Machine-learning estimates for materials that may not exist (not simulated directly)

Task: estimate the ML-HSE result for P_S in rhombohedral AlLa₉Ge₃S₂₁ (R3) (remark: further charges may be stable).
Answer: (0/-1) CTL above the VBM 0.95 eV

Task: estimate the ML-HSE result for V_P in monoclinic gallium(III) phosphate (P2/c) (remark: further charges may be stable).
Answer: (0/-1) CTL above the VBM 3.22 eV